Estimates for ideal, clean interfaces

Crystal	Theory	Remark	Result
cubic Cu3Au(110) covered by tetragonal TaO2(110)	estimated r2SCAN+rVV10	-	ideal work of separation (W_sep) 1.5 J m⁻²
rhombohedral BaTiO3(11-20) covered by monoclinic LaVO4(010)	estimated r2SCAN+rVV10	-	ideal work of separation (W_sep) 1.6 J m⁻²
orthorhombic LaYO3(100) covered by tetragonal Cu2HgSiTe4(001)	estimated r2SCAN+rVV10	-	ideal work of separation (W_sep) 0.8 J m⁻²
monoclinic Ga2Se3(010) covered by cubic ScPdSb(110)	estimated r2SCAN+rVV10	-	ideal work of separation (W_sep) 1.2 J m⁻²
Pm-3m AuZn(110) on I4/mcm Zr2Si(211)	estimated r2SCAN+rVV10	-	ideal work of separation (W_sep) 3.1 J m⁻²
tetragonal PrOI(001) covered by tetragonal ZnF2(100)	estimated r2SCAN+rVV10	-	ideal work of separation (W_sep) 0.3 J m⁻²
cubic ScSb(100) covered by tetragonal IrO2(110)	estimated r2SCAN+rVV10	-	ideal work of separation (W_sep) 3.2 J m⁻²
rhombohedral MgCN2(01-12) covered by cubic CaO(100)	estimated r2SCAN+rVV10	-	ideal work of separation (W_sep) 0.8 J m⁻²
hexagonal Zr(0001) covered by TaN(10-10) (P-6m2)	estimated r2SCAN+rVV10	-	ideal work of separation (W_sep) 3.9 J m⁻²
P-6m2 WN(0001) on Pnma Co2Si(001)	estimated r2SCAN+rVV10	-	ideal work of separation (W_sep) 6.4 J m⁻²
Fm-3m Co2MnSi(211) on P63/mmc Cr2AlC(0001)	estimated r2SCAN+rVV10	-	ideal work of separation (W_sep) 5 J m⁻²
cubic Rb2O(111) covered by rhombohedral NaBiO3(0001)	estimated r2SCAN+rVV10	-	ideal work of separation (W_sep) 0.8 J m⁻²
cubic YSe(100) covered by hexagonal TaGe2(10-10)	estimated r2SCAN+rVV10	-	ideal work of separation (W_sep) 1.8 J m⁻²
tetragonal RbN3(100) covered by tetragonal ZrO2(101)	estimated r2SCAN+rVV10	-	ideal work of separation (W_sep) 0.7 J m⁻²
cubic TiN(100) covered by hexagonal AuSn(10-10)	estimated r2SCAN+rVV10	-	ideal work of separation (W_sep) 0.9 J m⁻²
Ni(111) coating on LiYF4(101)	estimated r2SCAN+rVV10	this method failed a lab check: a work of adhesion's change between two substrates	separation work 0.5 J m⁻²
monoclinic LuNbO4(010) covered by cubic Si(111)	estimated r2SCAN+rVV10	-	ideal work of separation (W_sep) 1.2 J m⁻²
hexagonal TaB2(10-11) covered by hexagonal LaCu2(10-11)	estimated r2SCAN+rVV10	-	ideal work of separation (W_sep) 2.6 J m⁻²
cubic Pd(110) covered by cubic Fe(111)	estimated r2SCAN+rVV10	-	ideal work of separation (W_sep) 4 J m⁻²
hexagonal CuScO2(11-22) covered by orthorhombic BaTiO3(100)	estimated r2SCAN+rVV10	-	ideal work of separation (W_sep) 2.3 J m⁻²
rhombohedral CaCN2(01-12) covered by cubic BN(100)	estimated r2SCAN+rVV10	-	ideal work of separation (W_sep) 1.8 J m⁻²
monoclinic CoGe(001) covered by cubic Pd(111)	estimated r2SCAN+rVV10	-	ideal work of separation (W_sep) 3.5 J m⁻²
P63mc PbI2(0001) [4H polytype] on I4122 CdAs2(110)	estimated r2SCAN+rVV10	-	ideal work of separation (W_sep) 0.4 J m⁻²
cubic Cs2GeF6(110) covered by tetragonal Mo3B2(110)	estimated r2SCAN+rVV10	this method failed a lab check: work of separation	ideal work of separation (W_sep) 0.8 J m⁻²